Surrogate-model predictions:

When O-site Fe in O1 Se1 Si1 (#14) is calculated with ML-r2SCAN+rVV10 with HSE06 band edges (remark: further charges may be stable), the (-1/0) CTL above the VBM is 2.7 eV. We ran ML-hybrid DFT (HSE06) on O-site Cl in Sn(SeO$_3$)$_2$ (tin(IV) selenite) (#14) (remark: further charges may be stable) and found that its (-1/0) CTL above the VBM is 3.7 eV. When Al-site Nd in Al4 In1 Sb5 (#44) is calculated with ML-hybrid DFT (HSE06) (remark: further charges may be stable; 4f levels left out), the (-1/0) CTL above the VBM is 1.5 eV. When As-site C in As$_2$Se$_3$ (arsenic(III) selenide) (#12) is calculated with ML-r2SCAN+rVV10 with HSE06 band edges (remark: further charges may be stable), the (-1/0) CTL above the VBM is 0.2 eV. We ran ML-DD-RSH-CAM on N on Se's site in CuMg2GaSe4 (I-42m) (remark: further charges may be stable) and found that its (-1/0) CTL above the VBM is 1.6 eV. When Ag vacancy in AgCuZnSiS4 (I-4) is calculated with ML-hybrid DFT (HSE06) (remark: further charges may be stable), the (-1/0) CTL above the VBM is 0.1 eV. We ran ML-r2SCAN+rVV10 with HSE06 band edges on Cd-site Ni in CdSe (cadmium selenide) (#216) (remark: further charges may be stable) and found that its (-1/0) CTL above the VBM is 1.6 eV. We ran ML-hybrid DFT (HSE06) on Zr-site La in Cu1 In1 Se3 Zr1 (#63) (remark: further charges may be stable) and found that its (-1/0) CTL above the VBM is 0.0 eV. We ran ML-hybrid DFT (HSE06) on O-site N in Rb$_2$WO$_4$ (rubidium tungstate) (#12) (remark: further charges may be stable) and found that its (-1/0) CTL above the VBM is 3.1 eV. We ran ML-hybrid DFT (HSE06) on Al on Zr's site in Ag2CaZrS4 (I-4) (remark: further charges may be stable) and found that its (-1/0) CTL above the VBM is 0.3 eV. We ran ML-hybrid DFT (HSE06) on Hg-site Ca in Cd1 Hg1 Ru3 S19 Te1 (#5) (remark: further charges may be stable) and found that its (-1/0) CTL above the VBM is 1.7 eV. We ran ML-r2SCAN with HSE06 band edges on a S-on-Mg antisite in Mg1 S3 Zn2 (#9) (remark: further charges may be stable) and found that its (-1/0) CTL above the VBM is 2.1 eV.